Machine-learning estimates, not calculations

We ran surrogate r2SCAN on vacancy-mediated S_Al (V_Al partner) in fcc Al and found that its hopping barrier for long-range diffusion is 0.98 eV.
When Sb(i) [+1] in orthorhombic YF3 is calculated with estimated r2SCAN, the migration barrier is 0.88 eV.
We ran estimated HSE06 on interstitial Cr atoms carrying total charge +1 in wurtzite BeO and found that its long-range migration barrier is 1.33 eV.
We ran estimated r2SCAN on S on interstitial sites, q = -2 in SiGe (ordered zinc-blende) and found that its diffusion barrier is 1.26 eV.
We ran estimated r2SCAN on Ta on interstitial sites, q = +5 in Al2O3 [C2/m] (θ-phase) and found that its energy barrier for diffusion (excluding formation) is 2.49 eV.
We ran surrogate r2SCAN on migration of interstitial N in ZnO [P63mc] (wurtzite, charge +3) and found that its migration energy is 1.34 eV.
We ran surrogate r2SCAN on Lu hopping via vacancies in C [Fd-3m] (diamond-cubic, on C's site, paired with a vacancy of C, charge -2) and found that its migration energy is 8 eV.
We ran ML-predicted r2SCAN on mobile interstitial He in fcc Ag and found that its diffusion barrier is 0.09 eV.
When Cr_Si–V_Si pair in charge state +1 in SiC (4H) is calculated with ML-HSE06, the energy barrier for diffusion (excluding formation) is 5.81 eV.
When K in interstitial configuration [+1] in InP (zinc-blende) is calculated with ML-HSE06, the hopping barrier for long-range diffusion is 1.12 eV.
When the +2 state of Mo_int in LaAlO3 [R-3c] (rhombohedral) is calculated with ML-r2SCAN, the hopping barrier for long-range diffusion is 2.32 eV.
When diffusing Ge interstitials, q = +2 in ZrSiO4 (zircon-type) is calculated with ML-HSE06, the migration energy is 0.5 eV.